Estimates for ideal, clean interfaces

ML-r2SCAN+rVV10 run on P213 RhSi(100) on C2/m CoGe(100) finished: work of separation = 2.84 J/m²
ML-r2SCAN+rVV10 run on film of copper (111) [Fm-3m] on cobalt monogermanide (110) [C2/m] finished: work of separation = 3.1 J/m²
ML-r2SCAN+rVV10 run on CrB-structured vanadium monoboride (101) with a cobalt aluminide (110) overlayer (remark: this method has passed no lab check, and failed one on pairs that react) finished: work of separation = 3.89 J/m²
ML-r2SCAN+rVV10 run on Fd-3m NdPt2(110) on Fm-3m Al(111) finished: work of separation = 3.14 J/m²
ML-r2SCAN+rVV10 run on film of Co2MnSn (110) [Fm-3m] on Ti3Se4 (10-10) [P63/m] finished: work of separation = 1.73 J/m²
ML-r2SCAN+rVV10 run on I-42d AgInSe2(110) on Fm-3m PbS(100) finished: work of separation = 0.52 J/m²
ML-r2SCAN+rVV10 run on film of vanadium (110) [Im-3m] on HfMo2 (110) [Fd-3m] finished: work of separation = 4.88 J/m²
ML-r2SCAN+rVV10 run on film of copper (111) [Fm-3m] on Pt2Ge (10-11) [P-62m] finished: work of separation = 3.04 J/m²
ML-r2SCAN+rVV10 run on silica (001) (α-cristobalite type) with a tungsten (110) overlayer (remark: this method failed a lab check: a work of adhesion's change between two substrates) finished: work of separation = 2.24 J/m²
ML-r2SCAN+rVV10 run on P3121 IrGe4(10-11) on F-43m AgI(100) (remark: this method failed a lab check: work of separation) finished: work of separation = 0.56 J/m²
ML-r2SCAN+rVV10 run on film of barium metaplumbate (110) [Imma] on cesium bromide (110) [Pm-3m] finished: work of separation = 0.53 J/m²
ML-r2SCAN+rVV10 run on film of tungsten diphosphide (021) [Cmc21] on Zr2Se (010) [Pnnm] finished: work of separation = 2.76 J/m²